Estimated by a model fitted to DFT

Q: What does ML-HSE06 give for a complex of Fe at an Al site and P replacing an O atom in alpha-Al2O3 [R-3c] (remark: shallow levels aren't counted)?
A: The CBM-referenced depth of ε(+3/+2) is 6.38 eV.

Q: What does ML-estimated HSE06 give for a nearest-neighbor pair of a vacant boron site and nitrogen substituting for boron in bulk hexagonal BN?
A: The charge-conserving binding energy for N_B(+1) + v_B(-1) → N_B–v_B(0) is 2.49 eV.

Q: What does ML-estimated HSE06 give for a complex of the N_i defect and one Ge atom in place of a host Sc atom at nearest-neighbour separation in cubic Sc2O3 (remark: shallow levels aren't counted)?
A: The transition level above valence band (0/-1) is 3.88 eV.

Q: What does ML-HSE06 give for magnesium on the hafnium site beside iron on the hafnium site in HfZrO4 [Pc] (an ordered alloy)?
A: The reaction energy gain for Fe_Hf(+1) + Mg_Hf(+1) → Fe_Hf–Mg_Hf(+2) is 0.37 eV.

Task: estimate the ML-estimated HSE06 result for the Ti_Si substitutional defect next to Ta at a site normally held by Si in orthorhombic Si2N2O (remark: shallow levels aren't counted).
Answer: transition level above valence band (0/-1) 4.64 eV

Q: What does estimated HSE06 give for the +2 state of interstitial Hf in BAs (zinc-blende)?
A: The kinetic barrier to long-range diffusion is 2.52 eV.

Task: estimate the estimated HSE06 result for the Si monovacancy with the V_Si defect as its nearest neighbour in HfSiO4 [I41/amd].
Answer: energy gain upon v_Si(-4) + v_Si(-1) → v_Si–v_Si(-5) -0.51 eV

Q: What does ML-estimated HSE06 give for the S-on-C substitution and one Ni atom in place of a host Si atom on neighbouring sites in 4H-SiC?
A: The binding energy (positive if they attract) (Ni_Si(0) + S_C(+2) → Ni_Si–S_C(+2)) is 0.81 eV.